C18Tl6F18N2 in Amm2, orthorhombic
functional: ML-r2SCAN+rVV10
valence-band separation E_v1 − E_v2: 0.252 eV

Tm5Se5S2 in C2/m, monoclinic
functional: ML-r2SCAN+rVV10
K: 81 GPa

AlAs/InP heterojunction on In0.0625Al0.9375As0.5P0.5(001)
functional: ML-HSE06 with spin–orbit coupling
predicted energy gap of InP: 1.42 eV

Ba2PdSb in Fm-3m, cubic
functional: ML-r2SCAN+rVV10 and r2SCAN
electron-polaron mass m_pol: 0.400 m₀